At the ML-r2SCAN+rVV10 level, a Mg(0001) coating on Pd-terminated PdCoO2(0001) shows a spacing of 1.80 Å. According to ML-r2SCAN+rVV10, an Au(111) coating on BaO(001) has a spacing of 2.91 Å. At the ML-r2SCAN+rVV10 level, Ir(111) on MoSi-ended Mo3Si(001) (A15 structure) shows a spacing of 1.92 Å. At the ML-r2SCAN+rVV10 level, a CuZn(110) coating on HfSiO4(101) shows a spacing of 2.35 Å. At the ML-r2SCAN+rVV10 level, a Mo(110) coating on Mo-terminated MoB2(0001) shows a spacing of 2.31 Å. According to ML-r2SCAN+rVV10, Ni(001) on NaTaO3(120) (orthorhombic perovskite structure) has a spacing of 1.34 Å. According to ML-r2SCAN+rVV10, a W(110) coating on LaOCl(001) has a spacing of 2.33 Å. At the ML-r2SCAN+rVV10 level, a Ni(001) coating on PbF2(111) shows a spacing of 1.88 Å. At the ML-r2SCAN+rVV10 level, a Nb(110) coating on SnO2(110) shows a spacing of 1.26 Å. According to ML-r2SCAN+rVV10, an Ir(111) coating on YPO4(100) has a spacing of 2.15 Å. At the ML-r2SCAN+rVV10 level, an Au(001) coating on YVO4(110) shows a spacing of 2.23 Å. At the ML-r2SCAN+rVV10 level, Nb(110) on OsB2(110) (ruthenium diboride structure) shows a spacing of 1.80 Å.